{"formula": "Ni2CrP", "sg": "P4/mmm", "xc": "ML-r2SCAN meta-GGA", "largest atom-resolved magnetic moment [μB]": 2.9}
{"formula": "Rb3PaGe2S6", "sg": "#12", "xc": "ML-r²SCAN+rVV10", "mdh* [m0]": 2.8}
{"formula": "SrCaAl2Si2Sb6", "sg": "#2", "xc": "ML-r2SCAN meta-GGA", "frequency of the strongest IR mode [1/cm]": 318}
{"formula": "SrAg4Ga8", "sg": "I4/mmm", "xc": "ML-r2SCAN meta-GGA", "interband part of Im ε(ω) at a photon energy of 1.5 eV": 44}
{"formula": "Al19Cd21Fe2", "sg": "#12", "xc": "ML-r2SCAN meta-GGA", "stiffness coefficient c11 [GPa]": 109}
{"formula": "Ba2MgSc3Sb4", "sg": "#115", "xc": "ML-r2SCAN meta-GGA", "interband part of Im ε(ω) at a photon energy of 1 eV": 7}
{"formula": "IrPbS", "sg": "#4", "xc": "ML-r2SCAN meta-GGA", "energy separation to the next conduction band [eV]": 0.1}
{"formula": "Cs3CoI5", "sg": "#62", "case": "at 300 K", "xc": "ML-r²SCAN+U+rVV10", "100 × κC/(κP + κC)": 38}
{"formula": "Ag2Al2TeS3", "sg": "#5", "xc": "ML-r2SCAN meta-GGA", "vibrational Helmholtz free energy at 50 K [meV atom⁻¹]": 37}
{"formula": "Ca2YHfSb4", "sg": "P2/m", "xc": "ML-r²SCAN+rVV10", "Pugh's ratio B/G": 2.1}
{"formula": "SrBe3N2I2", "sg": "#47", "xc": "ML-r2SCAN meta-GGA", "estimated energy gap including spin-orbit interaction [eV]": 3.0}
{"formula": "O5Ni4In", "sg": "#83", "xc": "ML-r2SCAN meta-GGA", "remark": "probably metallic, and in good metals electrons carry most of the heat", "minimal lattice thermal conductivity (k_min) [W m-1 K-1]": 1.5}
{"formula": "Na2GaAlSe4", "sg": "I-4", "xc": "ML-r²SCAN+rVV10", "vibrational Helmholtz free energy at 600 K [meV atom⁻¹]": -171}
{"formula": "RbPd(CrO4)2", "sg": "C2/m", "case": "at 300 K", "xc": "ML-r2SCAN meta-GGA", "CV/V [MJ/(m³ K)]": 1.9}
{"formula": "BeHgIrF8", "sg": "#148", "xc": "ML-r²SCAN and HSE06", "infrared intensity IIR of the strongest IR-active phonon [km/mol]": 1736}
{"formula": "ZrNiCrAu", "sg": "#119", "xc": "ML-r2SCAN meta-GGA", "RMS Fermi velocity [×10⁵ m/s]": 3.8}
{"formula": "Zr2PdPt5", "sg": "#160", "xc": "ML-r2SCAN meta-GGA", "stiffness coefficient c33 [GPa]": 356}
{"formula": "Ba24Mn7SiO40", "sg": "#119", "xc": "ML-r²SCAN+U shifted to the HSE06 gap", "energy at which direct absorption first reaches 10 per micrometre [eV]": 3.9}
{"formula": "HfTa2Ga", "sg": "#63", "xc": "ML-r2SCAN meta-GGA", "−Re(ε)/Im(ε) at a wavelength of 633 nm": 0.1}
{"formula": "CrIrGa2", "sg": "#225", "xc": "ML-r2SCAN meta-GGA", "spectral reflectance R(λ) at 550 nm [%]": 42}
{"formula": "FrEu(SO4)2", "sg": "P-3", "xc": "ML-r²SCAN shifted to the HSE06 gap", "direct optical absorption coefficient α at λ = 589 nm [per μm]": 0}
{"formula": "La11Al12Ga4Au2", "sg": "#121", "xc": "ML-r2SCAN meta-GGA", "spectral reflectance R(λ) at 650 nm [%]": 57}
{"formula": "ScTaPtCo", "sg": "I41md", "xc": "ML-r2SCAN meta-GGA", "RMS Fermi velocity [×10⁵ m/s]": 3.3}
{"formula": "KSnF4", "sg": "Cc", "case": "at 300 K", "xc": "ML-r²SCAN+U", "median mean free path of heat carriers [nm]": 3.1}